Values estimated by a neural network.

B2SeS2 [P-4m2, no. 115] was studied in ML-r2SCAN+rVV10, where its valence-band hole effective mass equals 0.59 m₀.
ZnMnRh4Al2 [P4/mmm, no. 123] was studied in ML-DFT-r2SCAN, where its estimated electronic band gap equals 0.00 eV.
C11H10N2 [P-1, no. 2] was studied in ML-DFT-r2SCAN, where its estimated electronic band gap equals 2.75 eV.
BaFeBi4Se8 [Pmmm, no. 47] was studied in ML-r2SCAN+rVV10 and HSE06, where its high-frequency dielectric constant equals 11.5.
The (101) surface of Sr2ZnSn2O7 [P-421m, no. 113] was studied in ML-DFT-r2SCAN, where its surface energy σ equals 0.90 J m⁻².
the Fm-3m TbAs(100)/Cmcm Ta3N5(110) interface was studied in ML-r2SCAN+rVV10 (remark: this method failed a lab check), where its ideal work of separation (W_sep) equals 1.03 J m⁻².
The (113) surface of C10H12Br2O2 [P-1, no. 2] was studied in ML-DFT-r2SCAN, where its ionization potential (IP) equals 5.79 eV.
Within ML-DFT-r2SCAN, the (110) surface of ZrSbIr6Pd4W3 [Cmmm] is found to have a surface energy σ of 2.02 J m⁻².